Rough figures, taken from calculations and perturbed at random.

In this work, the association energy for neutral defects (isolated defects minus complex) for a nearest-neighbor Hᵢ–P_Si pair in α-quartz silicon(IV) oxide (P3₂21, No. 154) at the approximate HSE06 level is 3.9 eV.
For a nearest-neighbor V_P–O_P pair in cubic gallium monophosphide (remark: the host may rearrange around O_P–v_P(0); O_P–v_P can rearrange into a lower defect; v_P can rearrange into a lower defect), the association energy for neutral defects (isolated defects minus complex) expected from approximate HSE06 is 1.6 eV.
The approximate HSE06 prediction for the association energy for neutral defects (isolated defects minus complex) of a nearest-neighbor Ta_Hf–F_O pair in hafnium zirconate (HfZrO₄) (Pc, No. 7, ordered arrangement of the alloy atoms) is about -0.10 eV.
Modelling Ta on Sn's site next to a vacancy of Sn in rutile SnO2 (P42/mnm) (remark: the host may rearrange around Ta_Sn–v_Sn(0); Ta_Sn–v_Sn can rearrange into a lower defect; v_Sn(0) can rearrange into a lower defect; the host may rearrange around v_Sn(0); v_Sn can rearrange into a lower defect) with approximate HSE06, one finds that the association energy for neutral defects (isolated defects minus complex) is 2.7 eV.
Our approximate HSE06 estimate of the association energy for neutral defects (isolated defects minus complex) for a nearest-neighbor In_Ga–As_Ga pair in cubic gallium monoarsenide is 0.26 eV.
Q: What is the approximate HSE06 association energy for neutral defects (isolated defects minus complex) for a nearest-neighbor Nᵢ–Al_Ga pair in alpha-gallium mononitride? A: 0.6 eV.
The short answer is that the approximate HSE06 association energy for neutral defects (isolated defects minus complex) for a nearest-neighbor Cuᵢ–Zn_Al pair in alpha-aluminum(III) oxide (R3̄c, No. 167) (remark: Zn_Al–Cu_i can rearrange into a lower defect) is 7.8 eV.
According to approximate HSE06, the association energy for neutral defects (isolated defects minus complex) for a nearest-neighbor N_O–N_O pair in cuprite (red copper oxide) equals 0.4 eV.
Going by approximate HSE06, the association energy for neutral defects (isolated defects minus complex) for a nearest-neighbor Si_Al–Mg_Al pair in wurtzite aluminium nitride should be about 5.6 eV.
For a nearest-neighbor Y_Hf–Y_Hf pair in hafnium zirconate (HfZrO₄) (Pc, No. 7, ordered arrangement of the alloy atoms), approximate HSE06 gives the association energy for neutral defects (isolated defects minus complex) as about 0.12 eV.
The approximate HSE06 number for the association energy for neutral defects (isolated defects minus complex) of a nearest-neighbor V_O–Ti_Hf pair in hafnon (hafnium(IV) silicate) is about -0.04 eV.
If you need the association energy for neutral defects (isolated defects minus complex) for a nearest-neighbor Hᵢ–Sr_La pair in A-type lanthanum sesquioxide, approximate HSE06 gives 4.9 eV.
